Ge2 O5 W1 (space group C2, monoclinic), (1 0 0) facet, from the bulk band edges by ML-DFT-HSE06 => ionization potential 6.1 eV
Ge1 In2 S2 (space group C2/m, monoclinic), (2 0 1̄) facet, from the bulk band edges by ML-r2SCAN+rVV10 => ionization potential 4.7 eV
Ag1 F6 Sb1 (space group Fm3̄m, cubic), (1 0 0) facet, from the bulk band edges by ML-DFT-r2SCAN => ionization potential 7.8 eV
Sn3H4CN4O4 (space group P-1), (1-10) surface, from the bulk band edges by ML-r2SCAN+U => ionization potential 5.7 eV
Cs1 Fe1 O8 S2 (space group C2/m, monoclinic), (1 1 1̄) facet, from the bulk band edges by ML-DFT-HSE06 => ionization potential 9.0 eV
Bi1 F6 Rb1 Tl1 (space group P2₁/c, monoclinic), (1 0 1) facet, from the bulk band edges by ML-DFT-r2SCAN => ionization potential 6.6 eV
O11 Pb1 Ta2 V2 (space group R3̄m, rhombohedral), (101̄1) facet, from the bulk band edges by ML-DFT-r2SCAN => ionization potential 7.9 eV
Ga1 Ge1 S3 (space group C2/m, monoclinic), (1 0 0) facet, from the bulk band edges by ML-DFT-HSE06 => ionization potential 6.2 eV
Ag5 Al3 Ba1 S8 (space group P4̄m2, tetragonal), (1 1 3) facet, from the bulk band edges by ML-DFT-r2SCAN => ionization potential 5.3 eV
Pb1 Sn7 Te8 (space group R3m, rhombohedral), (101̄7) facet, from the bulk band edges by ML-DFT-r2SCAN => ionization potential 4.1 eV
Li6 Np1 O6 (space group R3̄m, rhombohedral), (011̄2) facet, from the bulk band edges by ML-DFT-r2SCAN => ionization potential 4.5 eV
Cd2 Mg1 S3 (space group Cc, monoclinic), (0 1 0) facet, from the bulk band edges by ML-DFT-HSE06 => ionization potential 6.9 eV